Throughout this document, values are a machine-learned model's estimates of what the named functional would produce, not calculations or measurements. Some random noise has been added.

System: the nearest-neighbour configuration of Be on the B sublattice and an interstitial C atom in cubic BN; functional: estimated HSE06; neutral-pair binding energy (positive when the pair is more stable than its separate neutral parts): 1.9 eV.
In the estimated r2SCAN+rVV10 description of Ag(001) on HfGeO4(001) (scheelite structure) with a sheet density of 4.3e14 F atoms per cm² where the two meet (remark: this method failed a lab check: a work of adhesion's change between two substrates), the work of separation after relaxation is about 0.8 J/m2.
Estimated incremental binding energy (separate cluster and interstitial minus the combined complex, all neutral) for Ge (Fd-3m) containing one B atom in an interstitial position attached to a vacancy with three Se on neighbouring lattice sites (estimated HSE06): about 1.4 eV.
What does estimated r2SCAN give for the segregation energy per dopant atom of the Ti (hcp)/SiGe(001) heterointerface hosting the Te-on-Si substitution (remark: an idealized interface)? -2.2 eV.
We consider the nearest-neighbour configuration of Zn at a site normally held by N and the C-on-N substitution in Si2N2O (Cmc21), for which the estimated HSE06 neutral complex binding energy is 1.6 eV.
